Compound & Space group & Case & Theory & Result \\
\hline
AgScO2 & Pna21 & (010) surface, from the bulk band edges & ML-r2SCAN & ionization potential 5.75 eV \\
AlCo$_{7}$La$_{12}$ & R$\bar{3}$, rhombohedral & - & ML-r2SCAN & shear modulus 10.4 GPa \\